amorphous Si64Y25Ta11 oxide by ML-DFT (r2SCAN) (remark: a learned potential made the glass) => formation energy E_f -3.13 eV atom⁻¹
SrSb₂O₆ (strontium metaantimonate) (P-31m, no. 162), O self-interstitial by ML-r²SCAN with HSE06 band edges (remark: further charges may be stable) => (+/0) level relative to the valence band maximum 1.66 eV